Within ML-r2SCAN+rVV10, triclinic C<sub>13</sub>H<sub>11</sub>FeNO in P-1, No. 2 is found to have an effective mass of electrons of 8.5 m_0.
Interstitial Li in LiZn2(HPO4)(PO4) in P-1 (in the growth that favours it most) was studied in ML-r2SCAN with HSE06 band edges (remark: further charges may be stable), where its formation energy for E<sub>F</sub> in the middle of the band gap equals 0.95 eV.
Within ML-HSE, K2NaTl2AgI8 in P21/m is found to have an estimated band gap of 0.77 eV.
Within ML-r²SCAN, the (001) orthorhombic CaBaSi<sub>2</sub> surface in Amm2, No. 38 is found to have an electron work function of 1.96 eV.
Within ML-r²SCAN, LiLaO2 in P21/c is found to have a r2SCAN-calculated ε<sub>inf</sub> of 4.11.
monoclinic PtZrY<sub>2</sub> in C2/c, No. 15 was studied in ML-GGA-PBEsol, where its K<sub>0</sub> equals 76 GPa.
a-SiTeSe (atomic ratio Si:Te:Se = 15:6:79) was studied in ML-r2SCAN with HSE06's shift (remark: a learned potential made the glass; this method failed a lab check), where its estimated Tauc gap equals 1.46 eV.
Within ML-r²SCAN, SrMgAl4 in Pbcn is found to have an estimated band gap of 0.00 eV.